Within ML-r²SCAN, BaCoIn (No. 62) is found to have a modulus of rigidity (G) of 16.8 GPa.
Y6Zr3NbRh6 (No. 149) was studied in ML-r²SCAN, where its modulus of rigidity (G) equals 32.3 GPa.
RbRhSe2 (No. 166) was studied in ML-r²SCAN, where its modulus of rigidity (G) equals 32.0 GPa.
Zr3Ag6B3Pd9Pt (No. 1) was studied in ML-r²SCAN, where its modulus of rigidity (G) equals 45.6 GPa.
Within ML-r2SCAN+rVV10, Sc3Cu2 (No. 127) is found to have a modulus of rigidity (G) of 20.1 GPa.
Within ML-r²SCAN, Ba2Zn3U4Sn (P-4m2) is found to have a modulus of rigidity (G) of 21.6 GPa.
Ti6Nb2Bi (No. 11) was studied in ML-r²SCAN, where its modulus of rigidity (G) equals 42.2 GPa.
ZnSc2CN4 (No. 82) was studied in ML-r2SCAN+rVV10, where its modulus of rigidity (G) equals 29.3 GPa.
BaAl9CoCu (No. 160) was studied in ML-r²SCAN, where its modulus of rigidity (G) equals 53 GPa.
Within ML-r²SCAN, Ti2Al4Zn3Pd18Au6 (No. 44) is found to have a modulus of rigidity (G) of 55 GPa.
Within ML-r²SCAN, Sc3Zr2S8 (No. 12) is found to have a modulus of rigidity (G) of 34.3 GPa.
BaSc2Ga2Ni2Au (No. 65) was studied in ML-r²SCAN, where its modulus of rigidity (G) equals 30.6 GPa.
BeMn7C (No. 123) was studied in ML-r²SCAN, where its modulus of rigidity (G) equals 79 GPa.
Within ML-r²SCAN, SrBiSbO6 (No. 163) is found to have a modulus of rigidity (G) of 43.2 GPa.
Within ML-r²SCAN, Ca2Ga5 (No. 15) is found to have a modulus of rigidity (G) of 31.0 GPa.
Within ML-r²SCAN, Mg4ScV2Ge2O13 (Imma) is found to have a modulus of rigidity (G) of 90 GPa.
PdFeGa2Rh4O12 (No. 13) was studied in ML-r2SCAN+U, where its modulus of rigidity (G) equals 80 GPa.
Mg11Sb4Se5 (No. 119) was studied in ML-r²SCAN, where its modulus of rigidity (G) equals 18.7 GPa.
Within ML-r²SCAN, Hf3Ti5N8 (R-3m) is found to have a modulus of rigidity (G) of 183 GPa.
YCo5Ir3 (No. 166) was studied in ML-r²SCAN, where its modulus of rigidity (G) equals 71 GPa.
Within ML-r2SCAN+rVV10, V3O (No. 163) is found to have a modulus of rigidity (G) of 107 GPa.
Within ML-r²SCAN, CaSc3Se4 (No. 65) is found to have a modulus of rigidity (G) of 45.5 GPa.
Within ML-r²SCAN, Ti3AsB (No. 221) is found to have a modulus of rigidity (G) of 79 GPa.
Within ML-r²SCAN, BaSiGe (No. 194) is found to have a modulus of rigidity (G) of 34.9 GPa.